## Ti7SnO16 (P21/m), Ti migration by the vacancy mechanism, charge: 3, path: the easiest
ML-r²SCAN on a learned potential's paths results
migration energy ΔEm: 2.01 eV

## orthorhombic CuSi2 (Fddd), interstitial Si diffusion, path: the easiest
ML-r²SCAN on a learned potential's paths results
migration energy ΔEm: 0.34 eV

## trigonal H2Si2C2O (P-3m1), v(O) migration, ion charge: -2, path: the easiest
ML-r²SCAN on a learned potential's paths results
migration energy ΔEm: 2.07 eV

## rhombohedral Nb7S9 (R3), v(Nb) migration, path: the easiest
ML-r²SCAN+rVV10 on a learned potential's paths results
migration energy ΔEm: 2.25 eV

## orthorhombic BaLaAgTe3 (Cmcm), v(Ag) migration, ion charge: 1, path: the easiest
ML-r²SCAN+rVV10 on a learned potential's paths results
migration energy ΔEm: 1.38 eV

## cubic Ti7SiC8 (Fm-3m), v(C) migration, path: the easiest
ML-r²SCAN on a learned potential's paths results
migration energy ΔEm: 3.44 eV

## tetragonal MnSn2 (I4/mcm), v(Mn) migration, path: the easiest
ML-r²SCAN on a learned potential's paths results
migration energy ΔEm: 0.96 eV

## Mn4ZrHf3O12 (I4mm), O migration by the vacancy mechanism, charge: -2, path: the easiest
ML-HSE06 on a learned potential's paths results
migration energy ΔEm: 0.62 eV